# A fitted model's guesses (not calculations)

ML-DFT (r2SCAN) run on Sc2PtSi2 (space group C2/m) finished: imaginary part of the relative permittivity at 633 nm = 17
ML-DFT (r2SCAN) run on La2Zn7Sn (space group P-4m2) finished: imaginary part of the relative permittivity at 633 nm = 22
ML-DFT (r2SCAN) run on BaCa4Pd (space group Immm) finished: imaginary part of the relative permittivity at 633 nm = 6
ML-DFT (r2SCAN) run on La3Ru4Zn2 (space group C2/m) finished: imaginary part of the relative permittivity at 633 nm = 27
ML-DFT (r2SCAN) run on TbMg2Ga (space group Cmcm) finished: imaginary part of the relative permittivity at 633 nm = 27
ML-DFT (r2SCAN) run on PdSn4 (space group Ccce) finished: imaginary part of the relative permittivity at 633 nm = 35
ML-DFT (r2SCAN) run on ordered PmSn0.5Ge0.5 (space group P21/m) finished: imaginary part of the relative permittivity at 633 nm = 14
ML-DFT (r2SCAN) run on Al5NiPt3 (space group C2/c) finished: imaginary part of the relative permittivity at 633 nm = 9